amorphous SiO2/HfO2 with a mixed-oxide dipole layer (50% Gd, 50% Sn)
functional: ML-r2SCAN meta-GGA
remark: a learned potential made the glass; this method failed a lab check; the HfO2 is largely crystalline
change in threshold voltage: -0.23 V

Li2TiSe3 (space group Cc), Li migration by the vacancy mechanism, charge: 1, path: the easiest
functional: ML-r2SCAN+rVV10 on a learned potential's paths
E_m: 0.4 eV

film of SrHg(100) [Pm-3m] on ZrN(100) [Fm-3m]
functional: ML-r2SCAN+rVV10
remark: this method failed a lab check
work of separation W_sep: 1.3 J/m^2

K2MgBe2F8 (space group R-3m)
functional: ML-r2SCAN meta-GGA
hole mass: 14 m_0